Estimates, from a fitted model

# ML-estimated room-temperature resistivity [μΩ-cm]; ML-estimated highest zone-centre phonon frequency [cm⁻¹]; ML-estimated melting point T_m [K]; ML-estimated bulk modulus [GPa]
Zr2SiC 35.5, 579, 2475, 160
CaFe2As1.58P0.42 218, 333, 1457, 67
Cu0.62Ge2.38 27.0, 244, 635, 80
BPtGe (Pnma) 88, 656, 1230, 190
Al3GaCe 45.8, 356, 1439, 80
Ti0.0727Nb0.8363B2 14.8, 836, 3235, 280
Ge4As3 (R-3m) 44.5, 238, 743, 53
Zr2BI 44.9, 563, 1929, 100
VSiRh 217, 425, 1966, 210
Fe3HgN 168, 568, 1256, 170
CuCeSb (P6_3/mmc) 158, 195, 1542, 69
Y3GdZn3In6 41.1, 201, 1324, 67
Cu9Mg3Eu2Si7 30.9, 409, 1323, 100
TeCoPt (P-62m) 148, 227, 1241, 120
Hf2CN (P6_3/mmc) 21.0, 616, 3784, 270
Mn3SiC2 125, 725, 1700, 180